{"formula": "BiGa5In5", "sg": "P-6m2, #187", "xc": "ML-r2SCAN", "predicted band-gap energy [eV]": 0.0}
{"formula": "MgS0.25Se0.75/In0.3125Al0.6875As0.5P0.5 on GaSb(110)", "xc": "ML-HSE06 + SOC", "remark": "this method failed a lab check", "valence band offset of MgS0.25Se0.75 with respect to In0.3125Al0.6875As0.5P0.5 [eV]": -1.6}
{"formula": "rhombohedral Ba2NF(01-12)/tetragonal SrO2(001) interface", "xc": "ML-r2SCAN+rVV10 with HSE06 band edges", "valence band offset of Ba2NF with respect to SrO2 [eV]": 3.1}
{"formula": "La2Si2O7 (lanthanum pyrosilicate)", "sg": "P-1, #2", "xc": "ML-r2SCAN0", "static dielectric constant ε0": 13}
{"formula": "film of orthorhombic Co2Si(001) on cubic PbSe(110)", "xc": "ML-r2SCAN+rVV10", "remark": "this method failed a lab check", "ideal work of separation [J/m2]": 1.6}
{"formula": "Al8N8ThZr7", "sg": "P1, #1", "case": "Al_Zr–Zr_Al double antisite, charge: 0", "xc": "ML-r2SCAN", "close anti-site pair energy [eV]": 2.1}
{"formula": "melt-quenched amorphous Si0.66Al0.27Sc0.07OxNy (N/(N+O) = 0.33)", "xc": "ML-HSE06", "remark": "a learned potential made the glass", "predicted Eg including tail states [eV]": 4.3}
{"formula": "Al4CuNd3(100) surface", "sg": "P4/mmm, #123", "xc": "ML-r2SCAN", "E_vac − EF [eV]": 3.5}
{"formula": "F7RhSn", "sg": "Pnna, #52", "xc": "ML-HSE06", "predicted band-gap energy [eV]": 3.5}
{"formula": "TiSeO4·5H2O", "sg": "P-1, #2", "xc": "ML-r2SCAN+U+rVV10", "electron effective mass m* [m_0]": 12}
{"formula": "junction between InxGa1−xAs (x = 0.1875) and ZnxCd1−xS (x = 0.5625) on GaAs(001)", "xc": "ML-HSE06 + SOC", "remark": "this method failed a lab check", "conduction band offset of Zn0.5625Cd0.4375S with respect to In0.1875Ga0.8125As [eV]": 0.0}
{"formula": "melt-quenched amorphous Al11Te89", "xc": "an ML model of a learned potential", "dens. [g/cc]": 5.5}
{"formula": "junction between SrxPb1−xHfO3 (x = 0.5) and LaxY1−xScO3 (x = 0.5) on K0.5Ag0.5Ta0.75Sb0.25O3(001)", "xc": "an ML model of a dielectric-dependent hybrid + SOC", "remark": "this method failed a lab check", "valence band offset of Sr0.5Pb0.5HfO3 with respect to La0.5Y0.5ScO3 [eV]": 0.7}
{"formula": "CdSe", "sg": "P42/mnm", "case": "temperature: 300", "xc": "ML-r2SCAN", "lattice contribution to the thermal conductivity at 300 K (directional average, single isotope per element, r2SCAN + BTE) [W/(m K)]": 2.6}
{"formula": "AuPN2", "sg": "Fdd2", "xc": "ML-G0W0 with spin-orbit coupling", "predicted band-gap energy [eV]": 2.5}
{"formula": "Fe3Ga", "sg": "Pm-3m, #221", "case": "migration of the Fe vacancy, path: the easiest", "xc": "ML-r2SCAN on a learned potential's paths", "activation barrier for hopping [eV]": 1.0}
{"formula": "AlB2Mn5Ru5WY2", "sg": "I4/mmm, #139", "xc": "ML-r2SCAN", "bulk modulus [GPa]": 150}
{"formula": "SiIr2S6", "sg": "C2/m", "xc": "ML-r2SCAN+rVV10", "bulk modulus [GPa]": 75}
{"formula": "AlHf2V", "sg": "P4/mmm, #123", "xc": "ML-r2SCAN", "formation energy [eV atom⁻¹]": -0.2}
{"formula": "largely disordered CoCr deposited on amorphous ZrO2, with 4.5 O/nm² at the interface", "xc": "ML-r2SCAN", "remark": "a learned potential made the glass; this method failed a lab check", "EWF [eV]": 4.4}
{"formula": "RuSn3Y3", "sg": "C2/m, #12", "xc": "ML-r2SCAN", "unscreened plasma frequency [eV]": 2.1}
{"formula": "Ag8Au8Ca3Cu8", "sg": "I4/mmm, #139", "case": "neutral Cu vacancy defect, under copper-rich conditions", "xc": "ML-r2SCAN", "formation energy [eV]": 0.5}
{"formula": "ZrC deposited on Si(110)", "xc": "ML-r2SCAN with HSE06 band edges", "remark": "this method failed a lab check", "ΦBn [eV]": 0.5}
{"formula": "CdF5H2RbZr", "sg": "P4/mmm, #123", "xc": "ML-r2SCAN", "effective hole mass [m_0]": 1.3}
{"formula": "C9H12ClN3O3Zn", "sg": "P-1", "case": "(-111) surface, from the bulk band edges", "xc": "ML-HSE06", "E_vac − E_VBM [eV]": 7.0}
{"formula": "amorphous SiO2/HfO2 with an oxide layer of 50% Ac and 50% Sn, at 3.6×10¹⁴ cations/cm²", "xc": "ML-r2SCAN", "remark": "a learned potential made the glass; this method failed a lab check; the HfO2 is largely crystalline", "ΔVt [V]": -0.40}
{"formula": "Si5H5AgN2O4", "sg": "C2", "xc": "ML-r2SCAN+rVV10", "electron effective mass m* [m_0]": 1.2}
{"formula": "P21/c Ca3WO6(001) on Fm-3m CaTe(100)", "xc": "ML-r2SCAN+rVV10 with HSE06 band edges", "valence band offset of Ca3WO6 with respect to CaTe [eV]": -3.3}
{"formula": "CsMg4As3", "sg": "P4/mmm", "xc": "ML-r2SCAN", "r2SCAN-calculated ε_inf": 6.5}
{"formula": "amorphous B52Lu36Si12 oxide", "xc": "ML-r2SCAN with HSE06's shift", "remark": "a learned potential made the glass; this method failed a lab check", "predicted optical gap E_opt from Tauc extrapolation [eV]": 6.5}
{"formula": "Fe7InO32P8(010) surface", "sg": "P1, #1", "xc": "ML-r2SCAN+U", "surface energy γ [J/m2]": 0.5}
{"formula": "BaO9Sb2SnZn3", "sg": "P2_1, #4", "xc": "ML-HSE06", "optical dielectric constant": 3.7}